compound, space group, case, functional, remark, result
CaFeRuP₂, I4̄m2, -, ML-DFT-r2SCAN, -, electrical resistivity at 300 K 34.1 μΩ-cm
BaSr₂Be₄Si₄B₄O₂₁, Pmn2₁, -, ML-DFT-r2SCAN, -, bulk modulus B0 121 GPa
"SiO₂/HfO₂ (amorphous, oxide dipole layer with Sn/Ba = 75/25)", -, -, ML-DFT-r2SCAN, a learned potential made the glass; this method failed a lab check; the HfO2 is largely crystalline, threshold-voltage change (ΔVTH) -0.442 V
Cmcm ZrSi2(010) on Pm-3m CsBr(110), -, -, ML-r2SCAN+rVV10 with HSE06 band edges, this method failed a lab check, n-SBH 1.42 eV
Tl₂TiTh₂F₁₂·6H₂O, P2₁/c, -, ML-DFT-HSE06, -, estimated bandgap energy 4.99 eV
"junction between InGaAs (In content 18.75%) and GaAsSb (Sb content 25%), pseudomorphic on AlAs₀.₈₇₅Sb₀.₁₂₅(110)", -, -, ML-HSE06 + spin-orbit coupling, this method failed a lab check, valence band discontinuity ΔEv (positive if higher in the first layer) -0.27 eV
ZnGe(SO₄)₃, R3c, Pt incorporated on the Ge sublattice (Pt_Ge), ML-r2SCAN with HSE06 band edges, further charges may be stable, transition level ε(1+/0) measured from the VBM 0.88 eV
titanium digermanide/zinc oxide (0001) Schottky junction, -, -, ML-DFT-r2SCAN, -, interfacial energy -1.45 J/m2
Sr₆GaP₅, P6₃/mcm, Si incorporated on the Ga sublattice (Si_Ga), ML-DFT-HSE06, further charges may be stable, transition level ε(1+/0) measured from the VBM 1.20 eV
MgIr₂GeAs, P4/nmm, -, ML-DFT-r2SCAN, -, bulk modulus B0 158 GPa
Pd₆PoP, Amm2, -, ML-DFT-r2SCAN, -, plasma frequency 3.95 eV
ZnIn2SnAs4, I-42m, "(001) surface, from the bulk band edges", ML-DFT-HSE06, -, ionisation energy 4.85 eV
Zr₃SiO, Cmcm, "Si/Zr site exchange, charge: 0", ML-DFT-r2SCAN, -, swap energy ΔE_swap for two nearby atoms 5.30 eV
Ba₉Hf₇O₂₁, P4/mmm, -, ML-DFT-r2SCAN, -, modulus of rigidity (G) 80 GPa
thortveitite-type In₂Si₂O₇, -, "In-on-Si antisite defect (In_Si), in the growth that favours it most", ML-r2SCAN with HSE06 band edges, further charges may be stable, ΔHf (EF = E_VBM + Eg/2) 3.19 eV
"junction between In₀.₅Ga₀.₅As₀.₉₃₇₅P₀.₀₆₂₅ and In₀.₁₈₇₅Ga₀.₈₁₂₅As₀.₅₆₂₅Sb₀.₄₃₇₅, pseudomorphic on InP(001)", -, -, ML-HSE06 + spin-orbit coupling, this method failed a lab check, valence band discontinuity ΔEv (positive if higher in the first layer) -0.41 eV
melt-quenched amorphous zirconium boron aluminum oxide (Zr₀.₇₆B₀.₁₃Al₀.₁₁O₁.₈₈), -, -, ML-r2SCAN+rVV10, a learned potential made the glass, formation energy -3.49 eV/atom
Sr2Be2InSi3Ag4Ru, P-6m2, -, ML-DFT-r2SCAN, -, modulus of rigidity (G) 39.4 GPa
Y₂CuInSe₄, Cmcm, -, ML-r2SCAN+rVV10, -, hole effective mass 0.59 m_0
nickel monoaluminide (110)–rutile-structured ruthenium dioxide (100) interface, -, -, ML-r2SCAN+rVV10, this method failed a lab check, W_sep 2.95 J/m2
"junction between strontium titanate and SrZr₀.₂₅Ti₀.₇₅O₃, pseudomorphic on NdGaO₃(001)", -, -, an ML model of a dielectric-dependent hybrid + spin-orbit coupling, this method failed a lab check, conduction band discontinuity ΔEc (positive if higher in the second layer) -0.03 eV
"V3Ir on Si(001), with segregated P", -, -, ML-r2SCAN with HSE06 band edges, this method failed a lab check, n-SBH 0.52 eV
BaSrFe₄F₁₄, P2₁, -, ML-r2SCAN+U, -, me* 43 m_0
NaTaO2, P63/mmc, F on O's site, ML-r2SCAN with HSE06 band edges, further charges may be stable, transition level ε(0/1−) measured from the VBM 1.56 eV